Compound  Space group  System  Theory  Remark  Result
Zn₀.₃₇₅Mg₀.₆₂₅S/In₀.₂₅Al₀.₁₂₅Ga₀.₆₂₅P, strained to GaAs (001)  -  -  ML-HSE06+SOC  this method failed a lab check  valence-band offset (Zn₀.₃₇₅Mg₀.₆₂₅S minus In₀.₂₅Al₀.₁₂₅Ga₀.₆₂₅P) -1.65 eV
BaMg6Ga4  P-6m2  -  ML-r2SCAN meta-GGA  -  intraband plasma frequency 3.77 eV
Zn₀.₃₇₅Mg₀.₆₂₅S/In₀.₀₆₂₅Al₀.₉₃₇₅As₀.₉₃₇₅Sb₀.₀₆₂₅, strained to GaSb (001)  -  -  ML-HSE06+SOC  this method failed a lab check  conduction-band offset (In₀.₀₆₂₅Al₀.₉₃₇₅As₀.₉₃₇₅Sb₀.₀₆₂₅ minus Zn₀.₃₇₅Mg₀.₆₂₅S) -0.10 eV
rhombohedral NaInSe₂(101̄4) contacted by hexagonal NbSe₂(0001)  -  -  ML-r2SCAN+rVV10 with HSE06 band edges  this method failed a lab check  Ec − EF at the interface 1.46 eV
TlS (thallium monosulfide)  I4/mmm  -  ML-r2SCAN meta-GGA  -  compression modulus 35.2 GPa
Mn₃SAsP₃  Pm  -  ML-r2SCAN meta-GGA  -  compression modulus 82 GPa
ErZn₁₂/InGaAs₂(110)  -  -  ML-r2SCAN with HSE06 band edges  this method failed a lab check; 4f levels left out  Ec − EF at the interface -0.12 eV
Y₂Sc₂SnGeO  C2/m  (010) surface  ML-RPBE  -  energy of adsorption of CH₃ (GGA-RPBE) 0.07 eV
WAs₂Se₂  P4₂/nmc  -  ML-r2SCAN+rVV10  -  shear modulus μ 30.9 GPa
CoSn₂/c-BN(110)  -  -  ML-r2SCAN with HSE06 band edges  this method failed a lab check  Ec − EF at the interface 2.46 eV
TiMnO₃  R3̄  (011̄5) surface, from the bulk band edges  ML-HSE06 hybrid DFT  -  ionization potential 6.47 eV
Y₂Hf₂O₂N₂Br₃F  P2₁/m  -  ML-r2SCAN+rVV10  -  predicted energy band gap 3.04 eV
La₁₀Ag₃Se₃  P6̄2m  -  ML-r2SCAN meta-GGA  -  intraband plasma frequency 1.91 eV
tetragonal Sr₄As₂O(001) on an orthorhombic As₂O₅(100) substrate  -  -  ML-r2SCAN+rVV10  this method failed a lab check  work of separation (WoS) 2.15 J/m²
Y₂MgNi₂Ag₅  R3m  -  ML-r2SCAN meta-GGA  -  ΔEf -0.18 eV per atom
stack of two MnTe monolayers  -  -  ML-r2SCAN+rVV10  this method failed a lab check  reversible work of separation per unit interface area 0.318 J/m²